Estimated by a model fitted to DFT

formula; space group; system; functional; remark; result
hexagonal La2O3; P-3m1; Ga_O-V_O complex; surrogate HSE06; -; binding energy (positive if they attract) (between neutral defects) 2.15 eV
monoclinic ZrO2; -; F at a site normally held by O and substitutional W on the Zr site on neighbouring sites; ML-HSE06; -; binding energy (positive if they attract) (F_O(+1) + W_Zr(+2) → F_O–W_Zr(+3)) -0.38 eV
α-Al2O3; -; nearest-neighbor pair of Zn on the Al site and Be replacing an Al atom; ML-estimated HSE06; shallow levels aren't counted; ε(+1/0) − E_V 0.76 eV
diamond; -; zinc at a carbon site beside substitutional sulfur on the carbon sublattice; estimated HSE06; shallow levels aren't counted; +1/0 ionization level above the VBM 0.99 eV
4H-SiC; -; nearest-neighbour pair of a single Te atom replacing C and the O-on-Si substitution; surrogate HSE06; -; binding energy (positive if they attract) (between neutral defects) 3.62 eV
HfO2; Pca21; Lu on Hf's site next to Sr on Hf's site; ML-estimated HSE06; shallow levels aren't counted; location of ε(-1/-3) above the valence band edge 1.45 eV
α-quartz SiO2; -; complex of Ag on the Si site and Al on the Si site; estimated HSE06; -; neutral binding energy 1.29 eV
Hf0.5Zr0.5O2 in hafnia's polar orthorhombic form, with Hf and Zr in alternate (001) planes; -; complex of B replacing a Zr atom and a W atom occupying a Zr site; ML-predicted HSE06; shallow levels aren't counted; (-4/-5) level measured from the valence band maximum 5.42 eV
wurtzite GaN; -; La on Ga's site next to Zr on Ga's site; surrogate HSE06; -; binding energy (positive if they attract) (La_Ga(0) + Zr_Ga(+1) → La_Ga–Zr_Ga(+1)) 0.11 eV
bixbyite In2O3; -; Cl substituting for O next to substitutional Ti on the In sublattice; ML-estimated HSE06; -; binding energy (positive if they attract) (Fermi level at the conduction band's bottom) -0.38 eV
Ga2O3; C2/m; Mo substituting Ga and migrating via a Ga vacancy with charge 0, β-phase; ML-r2SCAN; -; migration barrier 2.83 eV
2H-MoS2; P63/mmc; Li in place of one Mo atom paired with P at a S site; estimated HSE06; shallow levels aren't counted; 0/-1 thermodynamic level (from VBM) 0.38 eV
wurtzite AlN; P63mc; S occupying one N site with the Mn-on-Al substitution as its nearest neighbour; surrogate HSE06; shallow levels aren't counted; thermodynamic charge transition level (+2/+1) from the valence band 0.62 eV
β-Si3N4; -; Ag on Si's site next to Ti on Si's site; surrogate HSE06; -; binding energy (positive if they attract) (between neutral defects) 0.32 eV
bixbyite Sc2O3; -; Be_Sc-H_i complex; ML-predicted HSE06; shallow levels aren't counted; E(+1/0) − E_VBM 0.72 eV
LiTaO3; R3c; +1 state of As_O bound to a nearest-neighbour O vacancy, rhombohedral; ML-r2SCAN; -; migration barrier 2.56 eV